A fitted model's guesses for known or invented materials:

formula & method & electron barrier [eV] \\
\hline
Rh(001)/YPO$_4$(100) interface & ML-r²SCAN+rVV10 with HSE06 band edges & 4.06 \\